Estimated by a model fitted to DFT

formula & functional & separation work [J/m²] \\
\hline
Fm-3m ThSe(100) on Pm-3m ErMg(100) & ML-r²SCAN+rVV10 & 1.49 \\